These calculated values have been blurred a little, so none is exact

* tetragonal GeO2, H in an interstitial position adjacent to a substitutional Ga impurity at the Ge site (H_{i}–Ga_{Ge}): approximate HSE06 pair binding energy (Ga_{Ge}[−] + H_{i}[+] ⇌ (Ga_{Ge}–H_{i})[0], positive if bound) 0.38 eV
* HfSiO4 (I41/amd), Al on Si's site next to Y on Hf's site: approximate HSE06 (remark: the host may rearrange around Al_Si–Y_Hf(+1)) pair binding energy (Al_{Si}[+] + Y_{Hf}[0] ⇌ (Al_{Si}–Y_{Hf})[+], positive if bound) 0.37 eV
* wurtzite GaN (P63mc), In on Ga's site next to S on N's site: approximate HSE06 pair binding energy (p-type limit, EF = Ev, positive if bound) -0.25 eV
* AlN, substitutional S impurity at the N site adjacent to a substitutional Hf impurity at the Al site (S_{N}–Hf_{Al}): approximate HSE06 pair binding energy (p-type limit, EF = Ev, positive if bound) -0.93 eV
* diamond cubic Si (Fd-3m), Ga on Si's site next to Sn on Si's site: approximate HSE06 pair binding energy (n-type limit, EF = Ec, positive if bound) 0.06 eV
* hexagonal BN, B monovacancy adjacent to antisite N on the B sublattice (V_{B}–N_{B}): approximate HSE06 (remark: v_B can rearrange into a lower defect) pair binding energy (EF = Ev + Eg/2, positive if bound) 1.79 eV
* Ge, H in an interstitial position adjacent to H in an interstitial position (H_{i}–H_{i}): approximate HSE06 pair binding energy (H_{i}[−] + H_{i}[+] ⇌ (H_{i}–H_{i})[0], positive if bound) 2.06 eV
* 4H-SiC (P63mc, no. 186), Si monovacancy adjacent to a substitutional O impurity at the C site (V_{Si}–O_{C}): approximate HSE06 (remark: v_Si can rearrange into a lower defect) pair binding energy (O_{C}[2+] + V_{Si}[−] ⇌ (O_{C}–V_{Si})[+], positive if bound) 3.3 eV
* quartz (SiO2) (P3221, no. 154), substitutional Mg impurity at the Si site adjacent to a substitutional As impurity at the Si site (Mg_{Si}–As_{Si}): approximate HSE06 (remark: the host may rearrange around As_Si–Mg_Si(+1); the host may rearrange around Mg_Si(0)) pair binding energy (As_{Si}[+] + Mg_{Si}[0] ⇌ (As_{Si}–Mg_{Si})[+], positive if bound) 1.09 eV
* rhombohedral LaAlO3, H in an interstitial position adjacent to a substitutional Mg impurity at the Al site (H_{i}–Mg_{Al}): approximate HSE06 pair binding energy (neutral pair from neutral constituents, positive if bound) 5.67 eV
* Cu2O (Pn-3m), Cl on O's site next to Zn on Cu's site: approximate HSE06 (remark: Cl_O–Zn_Cu(+2) is lower with its parts further apart) pair binding energy (Cl_{O}[+] + Zn_{Cu}[+] ⇌ (Cl_{O}–Zn_{Cu})[2+], positive if bound) -0.64 eV
* InGaZnO4 (P2/m), Ga on Zn's site next to Mg on Zn's site, an ordered alloy: approximate HSE06 pair binding energy (n-type limit, EF = Ec, positive if bound) -0.21 eV
* GaP, H in an interstitial position adjacent to a substitutional S impurity at the P site (H_{i}–S_{P}): approximate HSE06 pair binding energy (neutral pair from neutral constituents, positive if bound) 2.27 eV
* baddeleyite-type HfO2, substitutional Nb impurity at the Hf site adjacent to a substitutional In impurity at the Hf site (Nb_{Hf}–In_{Hf}): approximate HSE06 pair binding energy (In_{Hf}[0] + Nb_{Hf}[+] ⇌ (In_{Hf}–Nb_{Hf})[+], positive if bound) 0.31 eV
* bixbyite In2O3 (Ia-3), F on O's site next to N on O's site: approximate HSE06 pair binding energy (F_{O}[+] + N_{O}[2+] ⇌ (F_{O}–N_{O})[3+], positive if bound) -0.83 eV
* monoclinic ZrO2, O monovacancy adjacent to a substitutional Ti impurity at the Zr site (V_{O}–Ti_{Zr}): approximate HSE06 pair binding energy (Ti_{Zr}[0] + V_{O}[2+] ⇌ (Ti_{Zr}–V_{O})[2+], positive if bound) 0.4 eV
* beta-Ga2O3 (C2/m, no. 12), O self-interstitial adjacent to a substitutional Zr impurity at the Ga site (O_{i}–Zr_{Ga}): approximate HSE06 pair binding energy (Zr_{Ga}[+] + O_{i}[2−] ⇌ (Zr_{Ga}–O_{i})[−], positive if bound) 2.36 eV
* cubic Sc2O3 (Ia-3, no. 206), substitutional Mg impurity at the Sc site adjacent to a substitutional Al impurity at the Sc site (Mg_{Sc}–Al_{Sc}): approximate HSE06 pair binding energy (neutral pair from neutral constituents, positive if bound) 0.17 eV
* 2H-MoS2 (P63/mmc), P on S's site next to a vacancy of S: approximate HSE06 pair binding energy (P_{S}[−] + V_{S}[0] + h⁺ ⇌ (P_{S}–V_{S})[0], positive if bound) 0 eV
* tungstenite (WS2) (P63/mmc, no. 194), W monovacancy adjacent to a substitutional Cl impurity at the S site (V_{W}–Cl_{S}): approximate HSE06 (remark: v_W(-3) may not be converged) pair binding energy (n-type limit, EF = Ec, positive if bound) 2.39 eV
* alpha-Al2O3 (R-3c), Ge on Al's site next to a vacancy of O: approximate HSE06 (remark: Ge_Al–v_O can rearrange into a lower defect) pair binding energy (EF = Ev + Eg/2, positive if bound) 2.26 eV
* ZnO, substitutional Si impurity at the Zn site adjacent to a substitutional Cl impurity at the O site (Si_{Zn}–Cl_{O}): approximate HSE06 pair binding energy (neutral pair from neutral constituents, positive if bound) -1.55 eV
* ZnTe, Zn monovacancy adjacent to a substitutional P impurity at the Te site (V_{Zn}–P_{Te}): approximate HSE06 (remark: P_Te–v_Zn can rearrange into a lower defect) pair binding energy (P_{Te}[−] + V_{Zn}[2−] ⇌ (P_{Te}–V_{Zn})[3−], positive if bound) -1.39 eV
* ZrSiO4 (I41/amd), Al on Si's site next to Al on Si's site: approximate HSE06 (remark: the host may rearrange around Al_Si–Al_Si(+1)) pair binding energy (Al_{Si}[0] + Al_{Si}[+] ⇌ (Al_{Si}–Al_{Si})[+], positive if bound) 0.68 eV